Rough figures, taken from calculations and perturbed at random

formula, symmetry, case, theory, result
wurtzite GaN, -, F_N substitution next to a H atom at an interstitial site, approximate HSE06, binding energy (positive if they attract) (F_N(0) + H_i(+1) → F_N–H_i(+1)) 2.26 eV
cubic BN, -, S_N substitutional defect and the H interstitial on neighbouring sites, approximate HSE06, binding energy evaluated at mid-gap -0.16 eV
monoclinic HfO2, P21/c, nearest-neighbor pair of substitutional N on the O sublattice and a N_O substitution, approximate HSE06, fixed-charge binding energy (q = +4) 3.14 eV